Machine-learning estimates, not calculations

When interstitial nitrogen diffusion in SiC (space group P63mc) (4H, charge -3) is calculated with ML-predicted r2SCAN, the rate-limiting migration barrier is 2.48 eV.
We ran surrogate HSE06 on As_int^+1 in CaF2 (space group Fm-3m) (fluorite-type) and found that its activation energy for migration is 1.12 eV.
When the F_Te–V_Te complex [+1] in zinc-blende ZnTe is calculated with surrogate r2SCAN, the migration barrier is 1.84 eV.
We ran ML-r2SCAN on Ta_Ga with a neighbouring V_Ga in the +2 charge state in GaSb (space group F-43m) (zinc-blende) and found that its migration energy is 1.85 eV.
We ran surrogate r2SCAN on substitutional Re on the Al sublattice diffusing with a Al vacancy with charge -1 in Al2O3 (corundum) and found that its activation energy for migration is 3.11 eV.
We ran surrogate HSE06 on interstitial Mo with charge +2 in SrTiO3 (space group I4/mcm) (tetragonal) and found that its hopping barrier for long-range diffusion is 1.7 eV.
When Pd(N) diffusing via V(N) in TiN (rock-salt) is calculated with ML-estimated r2SCAN, the energy barrier for diffusion (excluding formation) is 3.24 eV.
We ran surrogate HSE06 on the Co interstitial [+2] in rutile TiO2 and found that its migration barrier is 0.74 eV.